# ML estimates for possibly hypothetical materials (not calculations)

Calculations on CdBeSe2 in Pna2_1 with ML-r2SCAN meta-GGA yield a r2SCAN electronic dielectric constant of 6.06. Calculations on SrMgZn2S4 in I-42m with ML-r2SCAN meta-GGA yield a r2SCAN electronic dielectric constant of 4.91. Calculations on Fr2AmO3 in Cmc2_1 with ML-r2SCAN meta-GGA yield a r2SCAN electronic dielectric constant of 4.35. Calculations on Li8PaO6 in P-1 with ML-HSE06 hybrid DFT yield an ε_inf of 3.26. Calculations on Li4YPu3S8 in R-3m with ML-r2SCAN meta-GGA yield an ε_inf of 6.29. Calculations on lithium metagallate in R-3m with ML-r2SCAN meta-GGA yield an ε_inf of 3.44. Calculations on TiMn7H28Cl4 in C2/c with ML-r2SCAN and r2SCAN+rVV10 yield an ε_inf of 4.56. Calculations on LiMn3YMg3SeS7 in Cm with ML-r2SCAN meta-GGA yield a r2SCAN electronic dielectric constant of 5.18. With ML-HSE06 hybrid DFT, we obtain for BaGe2S5 in Fd-3m an ε_inf of 4.62. With ML-r2SCAN and r2SCAN+rVV10, we obtain for TlGeS3 in C2/m an ε_inf of 6.54. With ML-HSE06 hybrid DFT, we obtain for KMnAs in P4/nmm an ε_inf of 6.72. Calculations on In2GaN3 in Cmc2_1 with ML-r2SCAN meta-GGA yield an ε_inf of 7.26.